At the ML-r2SCAN level, AgAu5Ge (P4/mmm) shows a predicted bandgap energy of 0.00 eV.
At the ML-r2SCAN level, Bi5Te2 (No. 15) shows a predicted bandgap energy of 0.00 eV.
According to ML-r2SCAN, Ce2ZrO6 (No. 11) has a predicted bandgap energy of 2.06 eV.
At the ML-r2SCAN level, UHf4N5 (No. 166) shows a predicted bandgap energy of 0.00 eV.